Estimates, from a fitted model

Columns: ML-estimated band gap [electronvolts]; ML-estimated bulk modulus [GPa]; ML-estimated Debye temperature θ_D [kelvin]
Rb₀.₈₈Cs₀.₁₂Tb₂Ag₃Te₅: 1.2 34.7 165
Cu₃NbS₃.₈₅Se₀.₁₅: 2.5 43.4 289
FeLiCr₂O₈: 1.5 50.1 413
Na0.8Ag0.2P15 [P-1]: 1.5 23.6 304
Co₂Ge₀.₂₃Zn₀.₇₇O₄: 2.2 220 537
In₄EuSr₂S₉: 2.2 51 244
PtFSe3 [C2/m]: 1.2 33.5 189
In₆TiSr₃Rb₂S₁₅: 2.4 32.5 224
Y2Pb2S3O10: 4.1 59 300
LaAs₀.₉₁Sb₀.₀₉: 0.39 78 263
BaLi₁.₅Cs₀.₅GeS₄: 3.6 35.6 258
CsSn₀.₄₉Ge₀.₅₁Br₃: 2.0 16.9 139
TiTeO₃: 2.3 67 370
HfSe₂O₆: 5.0 35.0 254
CaKF₃: 10.9 50 419
AgInSSe: 1.6 47.2 184
Ca₁.₈Sr₀.₂GaFeO₅: 2.3 133 497
H₂S₀.₅Se₀.₅ [Pbcm, orthorhombic]: 4.3 9.3 198
In₀.₅₇Ga₀.₄₃N: 1.7 154 466
Ba₅CdGa₅.₆In₀.₄Se₁₅: 2.5 35.6 199
Cs₄Te₃PdI₁₂: 1.1 11.6 102
La₀.₈Pr₀.₂F₃ [P6₃/m, hexagonal]: 8.8 90 345
TcLi₂I₆: 1.3 15.8 129
Cu₀.₉Si₄Ni₀.₁H₂O₁₀: 3.9 52 469